Estimates, from a fitted model

Columns: ML-estimated atomic volume Ω [Å³]; ML-estimated enthalpy of formation [eV/at.]
HO₈RbSr₂V₂ = 15.0 -2.7
Na₆PSe₅Cl = 25 -1.2
rubidium scandium silver oxide (Rb₄Sc₁₀Ag₄O₁₉) = 14.2 -2.9
CdO₃NSe₂Cl₅ = 23 -0.64
lanthanum platinum selenide (La₂Pt₂Se₅) = 23 -1.4
silver thallium hydride (Ag₃TlH₆) = 12.4 0.21
RbH2Pb2I3O2 = 26 -1.1
Ti₀.₆Ge₀.₄Se₂ = 23 -0.9